Machine-learning estimates (not first-principles results)

With ML-r²SCAN, we obtain for neutral V_As in As2SrZn (Pnma) (As-rich conditions) a formation energy E_f of 1.2 eV. Calculations on the (101) surface of Ti4CrSi3 (I4/mcm) with ML-r²SCAN yield an E_surf of 2.1 J/m².